Estimated by a model fitted to DFT

We ran estimated r2SCAN+rVV10 on a Li (111)/AlB₂ (101̄1) stack and found that its interfacial work of separation is 2 J/m2.